Estimated by a model fitted to DFT

At the ML-r2SCAN+rVV10 level, a film of orthorhombic IrGe (101) on tetragonal Ba$_2$CaWO$_6$ (112) (remark: this method failed a lab check: work of separation) shows a work of separation of 1.3 J/m².